# A fitted model's guesses for known or invented materials

When monoclinic C4H4BeSb6S4 (C2/c, no. 15) is calculated with ML-r²SCAN+rVV10, the bulk modulus is 23 GPa. When glassy Ge0.15Te0.64S0.21 is calculated with ML-r²SCAN+rVV10 (remark: a learned potential made the glass), the formation energy is 0.0 eV/atom. When Fm-3m SrTe(100) on P21/m ZrSe3(101) is calculated with ML-r²SCAN+rVV10 with HSE06 band edges, the valence offset (film less substrate) is 0.2 eV. When a neutral niobium vacancy (VNb) in hexagonal chromium niobium sulfide (CrNb3S6) (P6322, no. 182) (niobium-rich environment) is calculated with ML-r²SCAN, the defect formation energy is 4.9 eV.